Estimates for ideal, clean interfaces

I4/mmm Hf$_{3}$Te$_{2}$(001)/P6$_{3}$/mmc WB$_{2}$(0001) junction | ML-r2SCAN+rVV10 | interfacial work of separation 1.78 J m⁻²
Ce(001)/SrVO$_{3}$(110) interface | ML-r2SCAN+rVV10 (remark: this method has passed no lab check, and failed one on pairs that react) | interfacial work of separation 2.75 J m⁻²
Cmcm YGe(001)/P6$_{3}$/mmc Zr(0001) junction | ML-r2SCAN+rVV10 | interfacial work of separation 2.65 J m⁻²
P63/mmc Dy(0001) on Pmn21 Cu2MgSiS4(010) | ML-r2SCAN+rVV10 (remark: this method failed a lab check: work of separation) | interfacial work of separation 1.9 J m⁻²
AgMg(110) on MgO(001) (rock salt structure) | ML-r2SCAN+rVV10 (remark: this method failed a lab check: a work of adhesion's change between two substrates) | interfacial work of separation 0.55 J m⁻²
P42/mnm CoF2(100) on Cmce P(010) | ML-r2SCAN+rVV10 | interfacial work of separation 0.29 J m⁻²
P4/nmm CuMnAs(001)/Pm$\bar{3}$m ScPt$_{3}$(100) junction | ML-r2SCAN+rVV10 | interfacial work of separation 3.82 J m⁻²
AgMg(110)/V$_{2}$C(111) interface | ML-r2SCAN+rVV10 (remark: this method has passed no lab check, and failed one on pairs that react) | interfacial work of separation 2.35 J m⁻²
Pm$\bar{3}$m Ni$_{3}$Si(110)/P$\bar{3}$m1 BaMg$_{2}$Sb$_{2}$(0001) junction | ML-r2SCAN+rVV10 (remark: this method failed a lab check: work of separation) | interfacial work of separation 2.36 J m⁻²
I4/mcm V$_{5}$Si$_{3}$(100)/I4/mmm TaNi$_{2}$(001) junction | ML-r2SCAN+rVV10 | interfacial work of separation 4.6 J m⁻²
P6$_{3}$/mmc NbSe$_{2}$(0001)/P6$_{3}$/mmc Co(10$\bar{1}$0) junction | ML-r2SCAN+rVV10 | interfacial work of separation 1.46 J m⁻²
I4/mmm NbGa$_{3}$(001)/P6$_{3}$mc GaN(11$\bar{2}$0) junction | ML-r2SCAN+rVV10 (remark: this method failed a lab check: work of separation) | interfacial work of separation 2.34 J m⁻²